# Machine-learning estimates (not simulated directly)

Formula & Theory & Remark & Electron barrier from the first layer into the second [eV] \\
\hline
β-Al₀.₂₅In₀.₅Ga₁.₂₅O₃/β-Al₀.₅In₀.₅GaO₃ heterojunction on a (010) β-In₀.₂₅Ga₁.₇₅O₃ substrate & an ML model of a dielectric-dependent hybrid+SOC & this method failed a lab check & 0.19 \\
Ba₀.₅Pb₀.₅Zr₀.₂₅Hf₀.₇₅O₃/SrHfO₃ heterojunction on a (001) SrTiO₃ substrate & an ML model of a dielectric-dependent hybrid+SOC & this method failed a lab check & 1.53 \\